{"compound": "amorphous SiO2/HfO2 interface modified by an oxide layer of 50 at.% Gd and 50 at.% Tc on a cation basis", "method": "ML-DFT (r2SCAN)", "remark": "a learned potential made the glass; this method failed a lab check; the HfO2 is largely crystalline", "change in threshold voltage [V]": -0.319}
{"compound": "Au3Sn", "space_group": "I4/mmm", "method": "ML-DFT (r2SCAN)", "intraband plasma frequency [eV]": 6.79}